Compound & Space group & Case & Method & Remark & Result \\
\hline
largely disordered Cu$_3$Ba on top of a-ZrO$_2$, with 4.5 O/nm² at the interface & - & - & ML-r2SCAN & a learned potential made the glass; this method failed a lab check & WF_eff 3.71 eV \\
Ca3GeSe4 & Pmm2 & - & ML-r2SCAN+rVV10 & - & bulk modulus B$_0$ 52 GPa \\
cubic Co$_2$MnSi(111)/h-YInO$_3$(11-20) & - & - & ML-r2SCAN+rVV10 & this method failed a lab check & work per unit area to separate the interface into two free surfaces 2.33 J m⁻² \\
C$_8$H$_{11}$BF$_4$N$_6$O$_2$ & P-1 & - & ML-r2SCAN+rVV10 & - & CBM effective mass 6.3 m0 \\
purple plague (111)/monolayer WSi$_2$N$_4$ junction & - & - & ML-r2SCAN+rVV10 with HSE06 band edges & this method failed a lab check & n-type Schottky barrier 0.97 eV \\
Se$_{58}$As$_{39}$Te$_3$ glass & - & - & ML-r2SCAN+rVV10 & a learned potential made the glass & ΔE$_f$ -0.02 eV/atom \\
amorphous Mo62B24Al14 & - & - & ML-r2SCAN & a learned potential made the glass; the modulus is about 15% above a fully relaxed glass's & Young's modulus 215 GPa \\
O$_{12}$Y$_4$Zr$_3$ & P1 & zirconium-on-yttrium antisite ($\mathrm{Zr_{Y}}$) & ML-HSE06 & further charges may be stable & E(+/0) - E$_{VBM}$ 4.98 eV \\
P21 HfZrO4(001) [ferroelectric hafnia (100)] on Fm-3m NaCl(100), fit 2 & - & - & ML-r2SCAN+rVV10 & this method failed a lab check & work per unit area to separate the interface into two free surfaces 0.64 J m⁻² \\
Cr$_5$O$_{12}$ & P2$_1$2$_1$2 & - & ML-HSE06 & - & ε$_∞$ 4.82 \\
Fe$_2$O$_4$Ti & Pm & - & ML-r2SCAN+U & without LO-TO splitting & top zone-centre optical mode 683 1/cm \\
zinc(0001)/monolayer bismuth telluride junction & - & - & ML-r2SCAN+rVV10 with HSE06 band edges & this method failed a lab check & n-type Schottky barrier -0.67 eV \\
GeLiPr & P6$_3$mc & - & ML-r2SCAN & - & shear modulus G 41.7 GPa \\
BTa$_2$ & I4/mcm & (001) slab & an ML model of the study of adsorption in HSE06+D4 (starting from r2SCAN's structures) & - & E$_{ads}$(O) from HSE06+D4 -2.85 eV \\
As$_2$Li$_2$Th & P-3m1 & - & ML-r2SCAN & - & CBM effective mass 0.61 m0 \\
Hf$_2$SZr & Pbam & (100) slab & ML-r2SCAN & - & specific surface energy 1.54 J m⁻² \\
Ta5Pt3 & C2/c & - & ML-r2SCAN & - & plasma frequency 3.06 eV \\
Cu$_3$In$_2$ & P-3m1 & - & ML-r2SCAN & - & estimated band gap E$_g$ 0.00 eV \\
Mn$_2$Pb & I4/mmm & (001) slab & ML-r2SCAN & - & workfunction 4.12 eV \\
BFe$_2$La$_2$Si$_2$ & C2/m & (131) slab & ML-r2SCAN & - & workfunction 3.39 eV \\
GaIrNb & C2/m & - & ML-r2SCAN & - & plasma frequency 4.45 eV \\
Ge$_9$H$_{14}$N$_2$S$_7$ & P2$_1$ & - & ML-r2SCAN+rVV10 & - & CBM effective mass 1.26 m0 \\
Mg$_2$Sb$_5$Sr & Pbam & (120) slab & ML-r2SCAN & - & workfunction 4.07 eV \\
SiO$_2$-Li$_2$O-P$_2$O$_5$-MgO glass (molar ratio 54.9:19:11.8:14.4) & - & - & ML-r2SCAN with HSE06's shift & a learned potential made the glass; this method failed a lab check & estimated band gap energy by the Tauc method 6.92 eV \\